Estimates for ideal, clean interfaces

Compound, Theory, Remark, Work of separation [J/m²]
I-4 Zr3Te(101) with a P-6m2 LiPd(10-10) overlayer, ML-predicted r²SCAN+rVV10, -, 3.1
Na(110)/La-terminated La2SiO5(010), ML-predicted r²SCAN+rVV10, this method failed a lab check: a work of adhesion's change between two substrates, 0.5
Pnma SrCaGe(001) with a Fm-3m TbAs(100) overlayer, ML-predicted r²SCAN+rVV10, this method failed a lab check: work of separation, 1
P63mc AlN(10-10) with a P21/c Ba2TiO4(010) overlayer, ML-predicted r²SCAN+rVV10, -, 1.3
Sb(0001)/SrSnO3(001), ML-predicted r²SCAN+rVV10, this method failed a lab check: a work of adhesion's change between two substrates, 0.6
P63/mmc V2AlC(0001) on P63/mmc Pm(0001), ML-predicted r²SCAN+rVV10, -, 3.3
Cu3Au(111)/Sr-terminated SrZrO3(101), ML-predicted r²SCAN+rVV10, this method failed a lab check: a work of adhesion's change between two substrates, 1.3
P4/mmm MnIr(112) with an I4/mcm Cr5B3(001) overlayer, ML-predicted r²SCAN+rVV10, -, 5.3
Fm-3m BaSe(100) with a F-43m AlP(110) overlayer, ML-predicted r²SCAN+rVV10, -, 0.4
P4/mmm MnAl(001) on Fm-3m Rb2Se(111), ML-predicted r²SCAN+rVV10, this method failed a lab check: work of separation, 0.3
R-3 ZnPtF6(01-12) with a P6/mmm BaAg5(11-21) overlayer, ML-predicted r²SCAN+rVV10, this method failed a lab check: work of separation, 2.2
V(110)/C54-structured TiSi2(111), ML-predicted r²SCAN+rVV10, "this method has passed no lab check, and failed one on pairs that react", 4.2
Fm-3m Au(111) on Pm-3m LuMg(111), ML-predicted r²SCAN+rVV10, -, 3.6
TiN(001)/B-terminated MoB2(0001), ML-predicted r²SCAN+rVV10, "this method has passed no lab check, and failed one on pairs that react", 2.2
Pm-3m ScF3(110) with a P21/c Ca3WO6(10-1) overlayer, ML-predicted r²SCAN+rVV10, -, 1.9
Fd-3m Bi2Ir2O7(100) with a Fm-3m HfN(100) overlayer, ML-predicted r²SCAN+rVV10, -, 3